# Properties predicted by machine learning

We ran ML-r²SCAN+rVV10 on non-crystalline TiNbTaO$_x$ (Ti:Nb:Ta = 57:25:18) (remark: a learned potential made the glass) and found that its density ρ is 4.9 g/cc.
When non-crystalline MgSiO$_x$ (Mg:Si = 57:43) is calculated with ML-r²SCAN+rVV10 (remark: a learned potential made the glass), the density ρ is 2.8 g/cc.
When amorphous Mo49Fe22Nb25Ta4 is calculated with ML-DFT (r2SCAN) (remark: a learned potential made the glass), the density ρ is 9.4 g/cc.
When non-crystalline TaPbSrO$_x$ (Ta:Pb:Sr = 59:23:18) is calculated with ML-r²SCAN+rVV10 (remark: a learned potential made the glass), the density ρ is 7.5 g/cc.